MgPtAuAl [F-43m, cubic] by ML-r²SCAN -> absorptive part of the interband relative permittivity at 0.5 eV 57
SrCa2Zn2In2 [R-3m, rhombohedral] by ML-r²SCAN -> absorptive part of the interband relative permittivity at 0.5 eV 12.9
Mn9Ni3As3Pd5Au3 [Cm] by ML-r2SCAN+rVV10 -> absorptive part of the interband relative permittivity at 0.5 eV 54
SrAu2 [Cmcm, orthorhombic] by ML-r²SCAN -> absorptive part of the interband relative permittivity at 0.5 eV 30.9
La4YS4 [I4/m] by ML-r2SCAN+rVV10 -> absorptive part of the interband relative permittivity at 0.5 eV 60
YTi2Fe6Pt2RhW12 [R3m, rhombohedral] by ML-r²SCAN -> absorptive part of the interband relative permittivity at 0.5 eV 98
Ba8MgIn2 [C2/m, monoclinic] by ML-r²SCAN -> absorptive part of the interband relative permittivity at 0.5 eV 40.5
Pd2CuGa4 [C2/m, monoclinic] by ML-r²SCAN -> absorptive part of the interband relative permittivity at 0.5 eV 72
La2Cu4Sb6Ir2W [I-42m] by ML-r²SCAN -> absorptive part of the interband relative permittivity at 0.5 eV 41.8
Ba2SnCu7 [P-4m2, tetragonal] by ML-r²SCAN -> absorptive part of the interband relative permittivity at 0.5 eV 64
BaCo2Ga [R-3m, rhombohedral] by ML-r²SCAN -> absorptive part of the interband relative permittivity at 0.5 eV 17.1
Li4SrP3 [I4/mmm, tetragonal] by ML-r²SCAN -> absorptive part of the interband relative permittivity at 0.5 eV 0.79
LaPdZn2 [I4/mmm] by ML-r2SCAN+rVV10 -> absorptive part of the interband relative permittivity at 0.5 eV 48
Sc6RuRh5 [Fmmm, orthorhombic] by ML-r²SCAN -> absorptive part of the interband relative permittivity at 0.5 eV 69
Y2MgZrCl [P4/mmm, tetragonal] by ML-r²SCAN -> absorptive part of the interband relative permittivity at 0.5 eV 36.7
Ti4InC3 [P63/mmc, hexagonal] by ML-r²SCAN -> absorptive part of the interband relative permittivity at 0.5 eV 36.5
BiInZn3 [Cmcm, orthorhombic] by ML-r²SCAN -> absorptive part of the interband relative permittivity at 0.5 eV 105
UMn2Ge2 [I4/mmm, tetragonal] by ML-r²SCAN -> absorptive part of the interband relative permittivity at 0.5 eV 38.6
MgIr6Sb [P4/mmm, tetragonal] by ML-r²SCAN -> absorptive part of the interband relative permittivity at 0.5 eV 48
BaNi2GeAs [Cmc21, orthorhombic] by ML-r²SCAN -> absorptive part of the interband relative permittivity at 0.5 eV 45.4
Sc2Pt2Ga [P4/mbm, tetragonal] by ML-r²SCAN -> absorptive part of the interband relative permittivity at 0.5 eV 81
ZrPt4Ga2Al [R-3m, rhombohedral] by ML-r²SCAN -> absorptive part of the interband relative permittivity at 0.5 eV 50
YbSnGePd [P21, monoclinic] by ML-r²SCAN -> absorptive part of the interband relative permittivity at 0.5 eV 74
Sc2Au3Sn [Pmm2, orthorhombic] by ML-r²SCAN -> absorptive part of the interband relative permittivity at 0.5 eV 46
La6RuPt2Pd [R3, rhombohedral] by ML-r²SCAN -> absorptive part of the interband relative permittivity at 0.5 eV 67
Ba2SrPt4Bi3 [P-4m2, tetragonal] by ML-r2SCAN+rVV10 -> absorptive part of the interband relative permittivity at 0.5 eV 42.5
Ti6Ga5BiRhAu2 [P4/mmm, tetragonal] by ML-r²SCAN -> absorptive part of the interband relative permittivity at 0.5 eV 53
La18Al3Ga2Sn5Bi12 [P3m1, trigonal] by ML-r²SCAN -> absorptive part of the interband relative permittivity at 0.5 eV 17.6
Li2Rh3B2 [Pbam, orthorhombic] by ML-r²SCAN -> absorptive part of the interband relative permittivity at 0.5 eV 34.5
Mo2Ni5Pt2 [C2/m, monoclinic] by ML-r²SCAN -> absorptive part of the interband relative permittivity at 0.5 eV 112
Ca2Ag3Sn [C2] by ML-r²SCAN -> absorptive part of the interband relative permittivity at 0.5 eV 52
LiCo2Ge2 [I4/mmm, tetragonal] by ML-r²SCAN -> absorptive part of the interband relative permittivity at 0.5 eV 28.8